Estimates, from a fitted model

Columns: ML-estimated band gap [electron volts]; ML-estimated static dielectric constant; ML-estimated tensile modulus [gigapascals]; ML-estimated polycrystalline bulk modulus [GPa]; ML-estimated thermal conductivity [W m⁻¹ K⁻¹]
Na2Se2MoO10, 3.4, 8.7, 46.8, 35.3, 2.04
CaTa2O3(PO4)2, 4.2, 19.3, 143, 94, 2.78
K<sub>3</sub>La<sub>0.98</sub>Ce<sub>0.02</sub>P<sub>2</sub>O<sub>8</sub> (P2<sub>1</sub>/m), 7.7, 9.5, 74, 59, 1.84
PrV<sub>2</sub>ClO<sub>9</sub>, 2.9, 10.8, 59, 52, 1.69
InP<sub>0.84</sub>Sb<sub>0.16</sub>, 1.0, 13.8, 78, 64, 9.9
Ba<sub>4</sub>InKSe<sub>6</sub>, 2.6, 11.9, 47.0, 35.7, 0.75
ErCd<sub>2</sub>Ag<sub>5</sub>S<sub>6</sub> (C2/m), 1.7, 14.1, 51, 64, 0.448
Al<sub>0.12</sub>Ga<sub>0.38</sub>In<sub>0.5</sub>As<sub>0.1</sub>P<sub>0.9</sub>, 1.9, 12.0, 101, 76, 6.3